- Ba$_{2}$Y$_{0.9}$Sm$_{0.1}$NbCe$_{0.016}$O$_{6.032}$: ML-estimated dielectric constant ~ 65
- Ag0.97Na0.03LaMoWO8: ML-estimated dielectric constant ~ 23
- V$_{6}$RhAuO$_{18}$: ML-estimated dielectric constant ~ 11